Ge0.05Si3.95P2.65 (#166) has an ML-estimated a lattice parameter of 6.250 angstroms at room temperature.
Ga3KSe2O6F6 has an ML-estimated thermal conductivity of 1.7 W/m·K at room temperature.
InY4NaO8 has an ML-estimated fundamental gap of 5.1 eV at room temperature.
Ga2GeTe has an ML-estimated fundamental gap of 0.9 eV at room temperature.
Te0.06Rh6.94B3 has an ML-estimated hardness of 1035 HV at room temperature.
MoSe1.98S0.02 has an ML-estimated fundamental gap of 1.5 eV at room temperature.
CuGa0.59In0.41Te2 has an ML-estimated fundamental gap of 1.2 eV at room temperature.
BaCu0.3Ag0.7Bi has an ML-estimated Debye θ of 170 kelvin at room temperature.
SrNi4As12 (Im-3) has an ML-estimated Debye θ of 310 kelvin at room temperature.
YLiSe2 has an ML-estimated fundamental gap of 2.7 eV at room temperature.
Sc0.6Lu0.4NbO4 has an ML-estimated static permittivity of 22 at room temperature.
Lu2Se3 has an ML-estimated elastic modulus of 66 gigapascals at room temperature.